Surrogate-model predictions

NbPd$_3$(101)/Pd$_2$Si(11$\bar{2}$1) stack | surrogate r2SCAN+rVV10 | work of separation 3.7 J/m²